Estimates, from a fitted model

# ML-estimated melting point T_m [kelvin]; ML-estimated volume modulus [GPa]; ML-estimated enthalpy of formation ΔH_f [eV/atom]; ML-estimated shear modulus G [GPa]; ML-estimated characteristic Debye temperature [kelvins]
Ba2Tl9Fe2Co3F23 | 940 50.1 -2.4 19.7 221
CuBi(PS3)2 | 860 32.5 -0.33 18.0 233
CdNa2BrCl9 | 410 12.9 -1.0 5.4 163
Zn2Ag10As4S13 | 880 42.2 -0.26 14.6 190
TlCoSnP2S8 | 890 25.0 -0.47 15.0 216
Mn1.017Mg0.113Sb | 1200 44.7 -0.24 32.4 258
Cr3.7Pt0.3 | 1900 193 0.03 102 513
Rb3CdBr5 | 810 13.3 -1.8 6.8 129
Y3Nd0.04Tb4.96O12 | 2500 146 -3.9 66 422
Y26Be8Sb9 | 1800 64 -0.67 47.8 315
SOF2 | 160 6.2 -1.6 3.64 159
CuI2 | 650 17.6 -0.23 8.8 134
AlCuHgSe3 (Cm, monoclinic) | 1200 61 -0.58 22.4 204
BeN2 (I4_122, tetragonal) | 1100 90 -0.37 71 810
CsNaCl2 | 860 19.2 -2.2 9.7 196
KCu2Cl3 (Cmcm, orthorhombic) | 550 19.0 -1.2 8.4 177